These calculated values have been blurred a little, so none is exact

Formula; Symmetry; Case; Theory; E_bind (Al_Hf× + Si_Hf× ⇌ (Al_Hf–Si_Hf)×, energy cost of separating the pair) [eV]
hafnium(IV) oxide; Pca2₁, No. 29; aluminum–silicon complex (Al_Hf–Si_Hf); approximate HSE06 hybrid DFT; 0.66